# Predictions of a model fitted to DFT for possibly hypothetical materials

amorphous Al<sub>2</sub>O<sub>3</sub> covered by Ca<sub>3</sub>W was studied in ML-DFT (r2SCAN) (remark: a learned potential made the glass; this method failed a lab check), where its effective work function of the metal on the dielectric equals 3.28 eV.

Within ML-DFT (r2SCAN), amorphous ZrO<sub>2</sub> covered by Ni<sub>3</sub>Hf (remark: a learned potential made the glass; this method failed a lab check) is found to have an effective work function of the metal on the dielectric of 4.05 eV.

Within ML-DFT (r2SCAN), amorphous ZrO<sub>2</sub> covered by La (remark: a learned potential made the glass; this method failed a lab check) is found to have an effective work function of the metal on the dielectric of 3.60 eV.

Within ML-DFT (r2SCAN), amorphous ZrO<sub>2</sub> covered by ZrCr (remark: a learned potential made the glass; this method failed a lab check) is found to have an effective work function of the metal on the dielectric of 3.69 eV.

Within ML-DFT (r2SCAN), amorphous ZrO<sub>2</sub> covered by Ti<sub>3</sub>Zn (remark: a learned potential made the glass; this method failed a lab check) is found to have an effective work function of the metal on the dielectric of 3.77 eV.

Within ML-DFT (r2SCAN), amorphous SiO<sub>2</sub> covered by Pd<sub>3</sub>Mg (remark: a learned potential made the glass; this method failed a lab check) is found to have an effective work function of the metal on the dielectric of 4.20 eV.

RhW on amorphous ZrO2 was studied in ML-DFT (r2SCAN) (remark: a learned potential made the glass; this method failed a lab check), where its effective work function of the metal on the dielectric equals 4.31 eV.

Ti3Au on amorphous SiO2 was studied in ML-DFT (r2SCAN) (remark: a learned potential made the glass; this method failed a lab check), where its effective work function of the metal on the dielectric equals 3.93 eV.

Within ML-DFT (r2SCAN), largely disordered Sr on amorphous Al2O3 with 2 O/nm² between them (remark: a learned potential made the glass; this method failed a lab check) is found to have an effective work function of the metal on the dielectric of 3.12 eV.

Within ML-DFT (r2SCAN), amorphous Al<sub>2</sub>O<sub>3</sub> covered by PtSc, with 4.5 interfacial O atoms per nm² (remark: a learned potential made the glass; this method failed a lab check) is found to have an effective work function of the metal on the dielectric of 4.06 eV.

Within ML-DFT (r2SCAN), amorphous SiO<sub>2</sub> covered by Nb<sub>3</sub>Rh (remark: a learned potential made the glass; this method failed a lab check) is found to have an effective work function of the metal on the dielectric of 4.01 eV.

Within ML-DFT (r2SCAN), amorphous ZrO<sub>2</sub> covered by Zr<sub>3</sub>La (remark: a learned potential made the glass; this method failed a lab check) is found to have an effective work function of the metal on the dielectric of 3.61 eV.

Au3Mn on amorphous HfSiO4 was studied in ML-DFT (r2SCAN) (remark: a learned potential made the glass; this method failed a lab check), where its effective work function of the metal on the dielectric equals 4.86 eV.

Ru3Mn on amorphous Al2O3 with 7 O/nm² between them was studied in ML-DFT (r2SCAN) (remark: a learned potential made the glass; this method failed a lab check), where its effective work function of the metal on the dielectric equals 5.70 eV.

Within ML-DFT (r2SCAN), amorphous HfO<sub>2</sub> covered by W<sub>3</sub>N, with 4.5 interfacial O atoms per nm² (remark: a learned potential made the glass; this method failed a lab check) is found to have an effective work function of the metal on the dielectric of 4.50 eV.

Within ML-DFT (r2SCAN), amorphous HfSiO<sub>4</sub> covered by crystalline Ta<sub>3</sub>W, with 4.5 interfacial O atoms per nm² (remark: a learned potential made the glass; this method failed a lab check) is found to have an effective work function of the metal on the dielectric of 4.29 eV.

Within ML-DFT (r2SCAN), largely disordered IrTi on amorphous Al2O3 (remark: a learned potential made the glass; this method failed a lab check) is found to have an effective work function of the metal on the dielectric of 4.13 eV.

amorphous SiO<sub>2</sub> covered by TiCr was studied in ML-DFT (r2SCAN) (remark: a learned potential made the glass; this method failed a lab check), where its effective work function of the metal on the dielectric equals 3.71 eV.

amorphous Al<sub>2</sub>O<sub>3</sub> covered by largely disordered Tl<sub>3</sub>W, with 7 interfacial O atoms per nm² was studied in ML-DFT (r2SCAN) (remark: a learned potential made the glass; this method failed a lab check), where its effective work function of the metal on the dielectric equals 4.80 eV.

amorphous Al<sub>2</sub>O<sub>3</sub> covered by crystalline V<sub>3</sub>TiN<sub>4</sub> was studied in ML-DFT (r2SCAN) (remark: a learned potential made the glass; this method failed a lab check), where its effective work function of the metal on the dielectric equals 3.77 eV.

amorphous Al<sub>2</sub>O<sub>3</sub> covered by largely disordered Al<sub>3</sub>Ni, with 7 interfacial O atoms per nm² was studied in ML-DFT (r2SCAN) (remark: a learned potential made the glass; this method failed a lab check), where its effective work function of the metal on the dielectric equals 3.43 eV.

Within ML-DFT (r2SCAN), amorphous Al<sub>2</sub>O<sub>3</sub> covered by crystalline TiOs (remark: a learned potential made the glass; this method failed a lab check) is found to have an effective work function of the metal on the dielectric of 4.22 eV.

amorphous HfO<sub>2</sub> covered by largely disordered HfSr was studied in ML-DFT (r2SCAN) (remark: a learned potential made the glass; this method failed a lab check), where its effective work function of the metal on the dielectric equals 3.30 eV.

Within ML-DFT (r2SCAN), amorphous HfO<sub>2</sub> covered by crystalline WZr, with 2 interfacial O atoms per nm² (remark: a learned potential made the glass; this method failed a lab check) is found to have an effective work function of the metal on the dielectric of 3.69 eV.

Within ML-DFT (r2SCAN), amorphous Al<sub>2</sub>O<sub>3</sub> covered by crystalline Zr<sub>3</sub>AlN<sub>4</sub> (remark: a learned potential made the glass; this method failed a lab check) is found to have an effective work function of the metal on the dielectric of 3.95 eV.

amorphous HfO<sub>2</sub> covered by Pd<sub>3</sub>In was studied in ML-DFT (r2SCAN) (remark: a learned potential made the glass; this method failed a lab check), where its effective work function of the metal on the dielectric equals 4.56 eV.

amorphous ZrO<sub>2</sub> covered by Co<sub>3</sub>Si was studied in ML-DFT (r2SCAN) (remark: a learned potential made the glass; this method failed a lab check), where its effective work function of the metal on the dielectric equals 4.33 eV.

Within ML-DFT (r2SCAN), crystalline Zr3TaC4 on amorphous HfO2 with 2 O/nm² between them (remark: a learned potential made the glass; this method failed a lab check) is found to have an effective work function of the metal on the dielectric of 4.95 eV.

amorphous ZrO<sub>2</sub> covered by Re<sub>3</sub>Y, with 4.5 interfacial O atoms per nm² was studied in ML-DFT (r2SCAN) (remark: a learned potential made the glass; this method failed a lab check), where its effective work function of the metal on the dielectric equals 3.66 eV.

Within ML-DFT (r2SCAN), Ta3Ni on amorphous HfO2 (remark: a learned potential made the glass; this method failed a lab check) is found to have an effective work function of the metal on the dielectric of 3.78 eV.

Within ML-DFT (r2SCAN), crystalline W3Zn on amorphous Al2O3 (remark: a learned potential made the glass; this method failed a lab check) is found to have an effective work function of the metal on the dielectric of 4.31 eV.

crystalline CuIr on amorphous HfO2 with 7 O/nm² between them was studied in ML-DFT (r2SCAN) (remark: a learned potential made the glass; this method failed a lab check), where its effective work function of the metal on the dielectric equals 5.99 eV.